Properties predicted by machine learning:

ML-r²SCAN with HSE06 band edges gives the interface between thallium and 6H-SiC(000$\bar{1}$) (remark: this method failed a lab check) an E$_{c}$ − E$_{F}$ at the interface of 2.1 eV.
ML-r²SCAN with HSE06 band edges predicts that the interface between tantalum and c-BN(001) (remark: this method failed a lab check) has an E$_{c}$ − E$_{F}$ at the interface of 3.0 eV.
ML-r²SCAN with HSE06 band edges gives ZrRh3 on c-BN(001) (remark: this method failed a lab check) an E$_{c}$ − E$_{F}$ at the interface of 3.6 eV.
ML-r²SCAN with HSE06 band edges gives the interface between ZrGa$_{2}$ and β-Ga$_{2}$O$_{3}$(001) (remark: this method failed a lab check) an E$_{c}$ − E$_{F}$ at the interface of 0.0 eV.
ML-r²SCAN with HSE06 band edges predicts that VSi2 on Ga2AsP(110) (remark: this method failed a lab check) has an E$_{c}$ − E$_{F}$ at the interface of 1.0 eV.
ML-r²SCAN with HSE06 band edges predicts that the interface between Nb$_{3}$Ga$_{2}$ and diamond(111) (remark: this method failed a lab check) has an E$_{c}$ − E$_{F}$ at the interface of 4.0 eV.
ML-r²SCAN with HSE06 band edges gives Zr5Si3 on AlGaAs2(110) (remark: this method failed a lab check) an E$_{c}$ − E$_{F}$ at the interface of 0.7 eV.
ML-r²SCAN with HSE06 band edges gives PtSb on Ge(111) (remark: this method failed a lab check) an E$_{c}$ − E$_{F}$ at the interface of 0.7 eV.
ML-r²SCAN with HSE06 band edges predicts that the interface between V$_{3}$B$_{2}$ and 3C-SiC(100) (remark: this method failed a lab check) has an E$_{c}$ − E$_{F}$ at the interface of 0.4 eV.
ML-r²SCAN with HSE06 band edges predicts that the interface between Sc$_{3}$FeC$_{4}$ and AlGaN$_{2}$(000$\bar{1}$) (remark: this method failed a lab check) has an E$_{c}$ − E$_{F}$ at the interface of 1.5 eV.
ML-r²SCAN with HSE06 band edges gives the interface between YGe and diamond(111) (remark: this method failed a lab check) an E$_{c}$ − E$_{F}$ at the interface of 4.1 eV.
ML-r²SCAN with HSE06 band edges gives the interface between Nb$_{3}$Pt and zinc oxide (0001) (remark: this method failed a lab check) an E$_{c}$ − E$_{F}$ at the interface of -0.7 eV.
ML-r²SCAN with HSE06 band edges predicts that the interface between Sc$_{3}$RuC$_{4}$ and H-terminated diamond(110) (remark: this method failed a lab check) has an E$_{c}$ − E$_{F}$ at the interface of 4.8 eV.
ML-r²SCAN with HSE06 band edges gives the interface between yttrium monosilicide and cadmium selenide (000$\bar{1}$) (remark: this method failed a lab check) an E$_{c}$ − E$_{F}$ at the interface of -0.1 eV.
ML-r²SCAN with HSE06 band edges gives the interface between ScPd$_{2}$Ga and SiGe(110) (remark: this method failed a lab check) an E$_{c}$ − E$_{F}$ at the interface of 0.6 eV.
ML-r²SCAN with HSE06 band edges gives Sr5Si3 on AlGaN2(0001) (remark: this method failed a lab check) an E$_{c}$ − E$_{F}$ at the interface of 0.8 eV.
ML-r²SCAN with HSE06 band edges gives the interface between Hf$_{3}$Ge$_{2}$ and β-Ga$_{2}$O$_{3}$($\bar{2}$01) (remark: this method failed a lab check) an E$_{c}$ − E$_{F}$ at the interface of -0.2 eV.
ML-r²SCAN with HSE06 band edges gives TaCr2 on GaAs(110) (remark: this method failed a lab check) an E$_{c}$ − E$_{F}$ at the interface of 0.5 eV.
ML-r²SCAN with HSE06 band edges predicts that the interface between Sc$_{3}$Si$_{5}$ and zinc oxide (0001) (remark: this method failed a lab check) has an E$_{c}$ − E$_{F}$ at the interface of -0.6 eV.
ML-r²SCAN with HSE06 band edges gives the interface between dimolybdenum boride and c-BN(110) (remark: this method failed a lab check) an E$_{c}$ − E$_{F}$ at the interface of 3.0 eV.
ML-r²SCAN with HSE06 band edges gives YGa2 on InGaAs2(001) (remark: this method failed a lab check) an E$_{c}$ − E$_{F}$ at the interface of -0.3 eV.
ML-r²SCAN with HSE06 band edges predicts that the interface between Ti$_{2}$Pd and InGaP$_{2}$(001) (remark: this method failed a lab check) has an E$_{c}$ − E$_{F}$ at the interface of 0.7 eV.
ML-r²SCAN with HSE06 band edges predicts that the interface between IrGe and gallium phosphide (100) (remark: this method failed a lab check) has an E$_{c}$ − E$_{F}$ at the interface of 1.3 eV.
ML-r²SCAN with HSE06 band edges gives YIr on Si(001), with segregated Te (remark: this method failed a lab check) an E$_{c}$ − E$_{F}$ at the interface of 0.2 eV.
ML-r²SCAN with HSE06 band edges gives the interface between vanadium phosphide and β-Ga$_{2}$O$_{3}$(100) (remark: this method failed a lab check) an E$_{c}$ − E$_{F}$ at the interface of 0.5 eV.
ML-r²SCAN with HSE06 band edges predicts that the interface between PdBi$_{2}$ and AlGaAs$_{2}$(110) (remark: this method failed a lab check) has an E$_{c}$ − E$_{F}$ at the interface of 1.0 eV.
ML-r²SCAN with HSE06 band edges predicts that the interface between titanium monoboride and zinc oxide (10$\bar{1}$0) (remark: this method failed a lab check) has an E$_{c}$ − E$_{F}$ at the interface of -0.2 eV.
ML-r²SCAN with HSE06 band edges predicts that Ag3Sn on β-Ga2O3(-201) (remark: this method failed a lab check) has an E$_{c}$ − E$_{F}$ at the interface of 0.7 eV.
ML-r²SCAN with HSE06 band edges predicts that the interface between rhenium diboride and diamond(100) (remark: this method failed a lab check) has an E$_{c}$ − E$_{F}$ at the interface of 4.2 eV.
ML-r²SCAN with HSE06 band edges gives the interface between gadolinium monosilicide and H-terminated diamond(100) (remark: this method failed a lab check; 4f levels left out) an E$_{c}$ − E$_{F}$ at the interface of 3.6 eV.
ML-r²SCAN with HSE06 band edges predicts that the interface between LaRu$_{2}$ and beryllium telluride (110) (remark: this method failed a lab check) has an E$_{c}$ − E$_{F}$ at the interface of 1.3 eV.
ML-r²SCAN with HSE06 band edges predicts that TiH2 on Ga2AsSb(001) (remark: this method failed a lab check) has an E$_{c}$ − E$_{F}$ at the interface of 0.0 eV.